Machine-learning estimates, not calculations

Calculations on Cmc21 Sr2Nb2O7(010) on C2/m Gd3BiO3(100) with ML-predicted r2SCAN+rVV10 yield a work of interfacial separation of 1.1 J m⁻². With ML-predicted r2SCAN+rVV10, we obtain for I4/mmm SrO2(001) on P2/c YTaO4(001) a work of interfacial separation of 0.6 J m⁻². With ML-predicted r2SCAN+rVV10, we obtain for cubic SrCl2(111) on orthorhombic FeP2(010) a work of interfacial separation of 0.3 J m⁻². With ML-predicted r2SCAN+rVV10, we obtain for the V2C(110)–Pd(001) interface (remark: this method has passed no lab check, and failed one on pairs that react) a work of separation (WoS) of 4.6 J m⁻². Calculations on R-3c Ga2O3(01-12) on I4/mmm BaO2(001) with ML-predicted r2SCAN+rVV10 yield a work of interfacial separation of 0.7 J m⁻². Calculations on bcc Na(100) on rhombohedral RbTmO2(10-11) with ML-predicted r2SCAN+rVV10 (remark: this method failed a lab check: work of separation) yield a work of interfacial separation of 0.5 J m⁻². Calculations on the RuSi(110)–La(001) interface with ML-predicted r2SCAN+rVV10 (remark: this method has passed no lab check, and failed one on pairs that react) yield a work of separation (WoS) of 2.5 J m⁻². Calculations on Pm-3m MgPd(100) on Cmcm NbB(010) with ML-predicted r2SCAN+rVV10 yield a work of interfacial separation of 4.9 J m⁻². With ML-predicted r2SCAN+rVV10, we obtain for the LaGaO3(010)–Y(0001) interface (remark: this method failed a lab check: a work of adhesion's change between two substrates) a work of separation (WoS) of 3.9 J m⁻². Calculations on Cd(0001) on B-ended W2B(001) (CuAl2 structure) with ML-predicted r2SCAN+rVV10 (remark: this method has passed no lab check, and failed one on pairs that react) yield a work of separation (WoS) of 1.7 J m⁻². With ML-predicted r2SCAN+rVV10, we obtain for FeB-type ZrGe(110) on B2 HoRh(110) a work of interfacial separation of 2.5 J m⁻². Calculations on L10 NbIr(100) on orthorhombic Sr2Ta2O7(010) with ML-predicted r2SCAN+rVV10 (remark: this method failed a lab check: work of separation) yield a work of interfacial separation of 2.3 J m⁻². With ML-predicted r2SCAN+rVV10, we obtain for cubic Cu3Au(111) on cubic BaF2(111) (remark: this method failed a lab check: work of separation) a work of interfacial separation of 0.5 J m⁻². Calculations on P6/mmm AlB2(10-12) on C2 Ni5Ge3(100) with ML-predicted r2SCAN+rVV10 yield a work of interfacial separation of 3.4 J m⁻². With ML-predicted r2SCAN+rVV10, we obtain for Ibam Ti6Ge5(110) on Pnnm OsAs2(010) (remark: this method failed a lab check: work of separation) a work of interfacial separation of 2.5 J m⁻². Calculations on tetragonal Zr5Te4(100) on orthorhombic SrRuO3(100) with ML-predicted r2SCAN+rVV10 yield a work of interfacial separation of 2 J m⁻².